Q: What does ML-DFT (r2SCAN) give for amorphous Ga0.45Sn0.37In0.18O1.685 (remark: a learned potential made the glass)?
A: The static dielectric constant is 14.

Q: What does ML-DFT (r2SCAN) give for amorphous SnO2-TiO2-In2O3 (molar ratio 53.9:33.7:12.4) (remark: a learned potential made the glass)?
A: The static dielectric constant is 18.

Task: estimate the ML-DFT (r2SCAN) result for amorphous Ta2O5-Bi2O3-La2O3 (molar ratio 52:32:16) (remark: a learned potential made the glass).
Answer: static dielectric constant 23

Q: What does ML-DFT (r2SCAN) give for amorphous Y2O3-doped TiO2 (12.4 mol% Y2O3) (remark: a learned potential made the glass)?
A: The static dielectric constant is 28.

Task: estimate the ML-DFT (r2SCAN) result for amorphous Se73As14Si13 (remark: a learned potential made the glass).
Answer: static dielectric constant 8

Task: estimate the ML-DFT (r2SCAN) result for amorphous Fe63B37 oxide (remark: a learned potential made the glass).
Answer: static dielectric constant 10

Q: What does ML-DFT (r2SCAN) give for amorphous S62Se26Na12 (remark: a learned potential made the glass)?
A: The static dielectric constant is 6.7.

Q: What does ML-DFT (r2SCAN) give for amorphous ZrO2-Al2O3-SiO2-HfO2 (molar ratio 47:20.5:24.1:8.4) (remark: a learned potential made the glass)?
A: The static dielectric constant is 13.

Q: What does ML-DFT (r2SCAN) give for amorphous HfO2-La2O3-TiO2-Al2O3 (molar ratio 73.7:14.6:9.4:2.3) (remark: a learned potential made the glass)?
A: The static dielectric constant is 21.

Q: What does ML-DFT (r2SCAN) give for amorphous ZrO2-P2O5-Y2O3-Ta2O5 (molar ratio 47.3:19.1:18.3:15.3) (remark: a learned potential made the glass)?
A: The static dielectric constant is 15.

Q: What does ML-DFT (r2SCAN) give for amorphous SiO2-Sc2O3-B2O3 (molar ratio 64.9:31.1:4.1) (remark: a learned potential made the glass)?
A: The static dielectric constant is 9.

Q: What does ML-DFT (r2SCAN) give for amorphous TiO2-Nb2O5-BaO (molar ratio 47.3:21.2:31.5) (remark: a learned potential made the glass)?
A: The static dielectric constant is 21.

Task: estimate the ML-DFT (r2SCAN) result for amorphous Ti61Sn25Co14 oxide (remark: a learned potential made the glass).
Answer: static dielectric constant 23

Task: estimate the ML-DFT (r2SCAN) result for amorphous Fe64Sr25Ca11 oxide (remark: a learned potential made the glass).
Answer: static dielectric constant 13

Task: estimate the ML-DFT (r2SCAN) result for amorphous Al2O3-doped SrO (10.5 mol% Al2O3) (remark: a learned potential made the glass).
Answer: static dielectric constant 13

Q: What does ML-DFT (r2SCAN) give for amorphous Cu55Ta39Si6 oxide (remark: a learned potential made the glass)?
A: The static dielectric constant is 16.